Estimates, from a fitted model

Columns: ML-estimated band gap energy [eV]; ML-estimated Young modulus [GPa]
SrSc0.7Y0.3CuS3 = 2.2 92
FeBr<sub>0.06</sub>I<sub>2.94</sub>O<sub>9</sub> = 2.2 60
GaN<sub>0.94</sub>As<sub>0.06</sub> = 2.7 264
ZnIn<sub>2</sub>Se<sub>3.4</sub>Te<sub>0.6</sub> = 1.7 48.9
Cu<sub>6</sub>Sn<sub>4</sub>Hg<sub>3</sub>Se<sub>13</sub> = 0.60 54
MgEr<sub>2</sub>Te<sub>4</sub> = 1.6 45.0
EuMnSeF = 1.9 80
NaH<sub>4</sub>C<sub>2.88</sub>Si<sub>0.12</sub>N<sub>3</sub>O<sub>4</sub> = 5.2 32.2
B0.94Ga0.06P = 2.1 327
CuIn<sub>0.76</sub>Al<sub>0.24</sub>Se<sub>2</sub> = 1.3 62
Ta<sub>2</sub>FeCl<sub>3</sub>O<sub>14</sub> = 2.9 54
orthorhombic Cs<sub>1.97</sub>Rb<sub>0.03</sub>DyCl<sub>5</sub> [Pnma] = 6.7 20.1
ZnIn8Te13 = 1.1 36.4
Cu<sub>2</sub>CCl<sub>2</sub>N<sub>2</sub> = 3.2 29.4
B<sub>2</sub>N = 3.6 339
Nd<sub>1.96</sub>Sm<sub>0.04</sub>HgS<sub>4</sub> = 2.1 65
Na<sub>2</sub>CdGeO<sub>4</sub> = 3.7 63
K4Ba(GeSe3)2 = 2.5 29.7
Ce<sub>0.15</sub>Tb<sub>0.85</sub>AgSe<sub>2</sub> = 1.6 63
AlAgBr4 = 4.6 14.8
Tl4P0.75V1.25O7 = 2.6 34.4
Hf<sub>0.6</sub>Zr<sub>0.4</sub>O<sub>2</sub> = 5.2 262
NaHg<sub>8</sub>O<sub>2</sub>F<sub>13</sub> = 3.5 46.2
KGaSnS4 = 2.8 28.4
LiTbTe2O6 = 3.8 70
MoCdSr₂O₆ [P2₁/c] = 2.7 135
PrV<sub>4</sub>Cu<sub>7</sub>AsO<sub>17</sub> = 1.5 103
Ca<sub>3</sub>Ta<sub>2</sub>GeS<sub>9</sub> = 1.8 70
ZrBr<sub>4</sub> = 3.7 16.0
orthorhombic BiS<sub>0.97</sub>O<sub>0.03</sub>Br [Pnma] = 1.9 33.1
orthorhombic Sn<sub>0.22</sub>Ge<sub>0.78</sub>Se [Pnma] = 1.1 41.7
RbZn<sub>2</sub>BCl<sub>1.98</sub>F<sub>0.02</sub>O<sub>3</sub> = 6.3 35.1